orthorhombic Ca2CdSb2 (No. 62) by ML-r2SCAN+rVV10 (remark: without LO-TO splitting) -> highest optical phonon frequency at Γ 219 cm⁻¹
monoclinic Ba2O4Sn (No. 10) by ML-r2SCAN meta-GGA (remark: without LO-TO splitting) -> highest optical phonon frequency at Γ 620 cm⁻¹
hexagonal As6Ba3O26Si4 (No. 189) by ML-r2SCAN meta-GGA (remark: without LO-TO splitting) -> highest optical phonon frequency at Γ 1064 cm⁻¹
PrO(NO3) (Pcca) by ML-r2SCANh (remark: without LO-TO splitting) -> highest optical phonon frequency at Γ 1655 cm⁻¹
CsBrF2 (R-3m) by ML-r2SCAN meta-GGA (remark: without LO-TO splitting) -> highest optical phonon frequency at Γ 433 cm⁻¹
orthorhombic Ac2MoN4 (No. 70) by ML-r2SCAN meta-GGA (remark: without LO-TO splitting) -> highest optical phonon frequency at Γ 879 cm⁻¹
orthorhombic Nb2O7Ra2 (No. 36) by ML-r2SCAN meta-GGA (remark: without LO-TO splitting) -> highest optical phonon frequency at Γ 840 cm⁻¹
orthorhombic K2NaO3Sc (No. 67) by ML-r2SCAN+U (remark: without LO-TO splitting) -> highest optical phonon frequency at Γ 675 cm⁻¹
tetragonal As2O7W (No. 87) by ML-r2SCAN0 (remark: without LO-TO splitting) -> highest optical phonon frequency at Γ 1037 cm⁻¹
Fr6PbF8 (I41/amd) by ML-PBE0 (remark: without LO-TO splitting) -> highest optical phonon frequency at Γ 292 cm⁻¹
orthorhombic S3ScY (No. 62) by ML-r2SCANh (remark: without LO-TO splitting) -> highest optical phonon frequency at Γ 370 cm⁻¹
CaSc2Bi2Te7 (C2/m) by ML-r2SCAN+rVV10 (remark: without LO-TO splitting) -> highest optical phonon frequency at Γ 237 cm⁻¹